These calculated values have been blurred a little, so none is exact.

For reference, the approximate r2SCAN (Ansatz, on a learned potential's structure, grain ang: 18, mesh ang: 48) GB segregation energy E_seg per defect for the W Σ3(112) grain boundary with Si substituted at the loose site is -0.26 eV.
The approximate r2SCAN (Ansatz, relaxing) GB segregation energy E_seg per defect for the Σ3(111) GB in Ir with interstitial C at site 1 in a 2× supercell is about -0.59 eV.
Here the GB segregation energy E_seg per defect for a Σ11(113) grain boundary in Cu with its roomy atom taken out and S for its tight atom, in a 2-fold cell is given by approximate r2SCAN (Ansatz, relaxing) as -0.48 eV.
In approximate LDA (Quantum ESPRESSO, on a learned potential's structure), the GB segregation energy E_seg per defect associated with a (10-14) grain boundary in Ru with interstitial O at site 1 is -2.49 eV.
For a (31-40) grain boundary in Ru with its roomy atom taken out, we find the approximate r2SCAN (Ansatz, relaxing) GB segregation energy E_seg per defect to be about -0.6 eV.
In the approximate r2SCAN (Ansatz, relaxing) description of a Σ7(123) grain boundary in W with H in hole 1, the GB segregation energy E_seg per defect is about -1.1 eV.
